ML-r2SCAN+rVV10 with HSE06 band edges gives TiAlN₂(001) [rock salt (100)] deposited on TlI(001) (remark: this method failed a lab check) a Schottky barrier to the conduction band of 0.01 eV.
ML-r2SCAN+rVV10 with HSE06 band edges predicts that ZrH₂(101) deposited on YScO₃(001), coincidence cell 4 (remark: this method failed a lab check) has a Schottky barrier to the conduction band of 2.38 eV.
ML-r2SCAN+rVV10 with HSE06 band edges predicts that Pd₂Si(0001) deposited on cubic C(111), coincidence cell 2 (remark: this method failed a lab check) has a Schottky barrier to the conduction band of 4.36 eV.
ML-r2SCAN+rVV10 with HSE06 band edges gives CaTi₂O₄(001) deposited on cubic ZrO₂(111) (remark: this method failed a lab check) a Schottky barrier to the conduction band of 0.54 eV.